solid solution of hydrogen in copper at a temperature of 750 K
functional: ML-DFT-r2SCAN
grain boundary segregation free energy: -0.20 eV

hexagonal GaS(0001)/SiC(110) [F-43m] interface
functional: ML-r2SCAN+rVV10 with HSE06 band edges
ΔEv (GaS relative to SiC): 0.34 eV

In3TlAs4 (space group P-43m), interstitial As
functional: ML-r2SCAN+rVV10 with HSE06 band edges
remark: further charges may be stable
(+1/0) thermodynamic transition level above the valence band edge: 0.22 eV

hexagonal La3AgGeSe7 (space group P63), antisite germanium on the lanthanum sublattice (GeLa), defect formation energy minimized over growth conditions
functional: ML-r2SCAN+rVV10 with HSE06 band edges
remark: further charges may be stable
energy of defect formation with the Fermi level at the gap centre: 0.79 eV

orthorhombic Ti4LaN2 (space group I222)
functional: ML-r2SCAN+rVV10
compression modulus: 137 GPa

interface between Ta3Mn and HfO2
functional: ML-DFT-r2SCAN
remark: a learned potential made the glass
work of adhesion Wad for rigid separation: 3.29 J m-2

tetragonal Sc4Ti3 (space group I4/mmm)
functional: ML-DFT-PBEsol
E_form: 0.10 eV atom⁻¹

body-centered tetragonal In, dilute Sc impurity
functional: ML-DFT-r2SCAN
E_sol relative to the pure solute element: -0.90 eV

Sr2Mg6GaGe (space group C2/m)
functional: ML-DFT-r2SCAN
free-carrier plasma frequency: 3.24 eV

cubic PbFe3Se4 (space group Pm-3m)
functional: ML-r2SCAN+rVV10
E_form: -0.25 eV atom⁻¹

tetragonal CuAu(110)/trigonal CdAs2O6(10-10)
functional: ML-r2SCAN+rVV10 with HSE06 band edges
remark: this method failed a lab check
φBn: 0.36 eV

CaTiAs2O8 (space group Cmm2)
functional: ML-DD-r2SCANH with spin-orbit coupling
estimated bandgap energy: 3.94 eV

cubic GaSb(110)/cubic MgAl2O4(100) interface
functional: ML-r2SCAN+rVV10 with HSE06 band edges
ΔEv (GaSb relative to MgAl2O4): 4.45 eV

tetragonal PaP2S6 (space group P42/m)
functional: ML-r2SCAN+rVV10
remark: without LO-TO splitting
top zone-centre optical mode: 601 cm-1

antiperovskite K3AuO(110)/cubic MnSe(100) junction
functional: ML-r2SCAN+rVV10
remark: this method failed a lab check
work of separation (WoS): 0.38 J m-2

InHf4Te8 (space group R-3m), (01-18) surface
functional: ML-RPBE
Ead of C using RPBE: 3.43 eV

orthorhombic Sc4Cu3Zn (space group Pmmm)
functional: ML-DFT-r2SCAN
shear modulus: 46.4 GPa

amorphous indium-antimony-tellurium (27 at.% In, 27 at.% Sb and 46 at.% Te)
functional: ML-r2SCAN+rVV10
remark: a learned potential made the glass
modulus of elasticity in tension: 27.3 GPa

amorphous germanium-arsenic-selenium (38 at.% Ge, 49 at.% As and 13 at.% Se)
functional: ML-r2SCAN+rVV10
remark: a learned potential made the glass
formation energy: 0.05 eV atom⁻¹

monoclinic Ti4MoC5(3 1 -1) (space group C2/m)
functional: ML-DFT-PBEsol
surface energy: 1.69 J m-2

HfZn2/In2AsP(001) Schottky contact
functional: ML-r2SCAN with HSE06 band edges
remark: this method failed a lab check
φBn: -0.10 eV

tetragonal Ta2Se(001)/tetragonal SnO2(100) junction, lattice match 3
functional: ML-r2SCAN+rVV10
remark: this method failed a lab check
work of separation (WoS): 0.53 J m-2

triclinic CaAlGa4Ni2 (space group P-1)
functional: ML-DFT-r2SCAN
free-carrier plasma frequency: 4.66 eV

monoclinic Ni2Sm4O9 (space group C2/c)
functional: ML-r2SCAN+U+rVV10
E_form: -2.90 eV atom⁻¹

AuCu3 on c-BN(001)
functional: ML-r2SCAN with HSE06 band edges
remark: this method failed a lab check
φBn: 3.48 eV

orthorhombic NiCoGe(2 1 0) (space group Pnma)
functional: ML-DFT-r2SCAN
work function φ: 4.77 eV

a-Hf19.3Sc6.9Si4.8Zr3.4O65.5
functional: ML-r2SCAN with HSE06's shift
remark: a learned potential made the glass; this method failed a lab check
estimated Tauc band gap: 5.51 eV

junction between SiGe (Ge content 96.875%) and SiGe (Ge content 40.625%), strained to Ge (001)
functional: ML-HSE06 + spin-orbit coupling
remark: this method failed a lab check
ΔEc (Si0.59375Ge0.40625 relative to Si0.03125Ge0.96875): -0.44 eV

Rb2USnSe4 (space group P21/m), interstitial Se
functional: ML-r2SCAN+rVV10 with HSE06 band edges
remark: further charges may be stable
(+1/0) thermodynamic transition level above the valence band edge: 0.21 eV

perovskite NdScO3(101)/cubic SrTiO3(100) junction
functional: ML-r2SCAN+rVV10
remark: this method failed a lab check
work of separation (WoS): 2.57 J m-2

Fm-3m NaCl(110) on Cmcm LaRh(001)
functional: ML-r2SCAN+rVV10
remark: this method failed a lab check
work of separation (WoS): 0.79 J m-2

a-Ta20.9Y10.8O68.4
functional: ML-r2SCAN with HSE06's shift
remark: a learned potential made the glass; this method failed a lab check
estimated Tauc band gap: 4.85 eV